It is known that YAgH₆Se₃Sn₂ has an ML-estimated thermal conductivity k of 0.346 W/(m K).
The ML-estimated heat conductivity of Mg8Sn3Si takes the value 0.102 W/(cm K).
The room-temperature ML-estimated thermal conductivity λ of Ba₁.₂₁La₀.₀₀₁F₁.₇₉ comes to 0.190 W/(cm K).
pretty sure the ML-estimated thermal conductivity of LaGa₀.₉Si₁.₁ is 4.82 W/m·K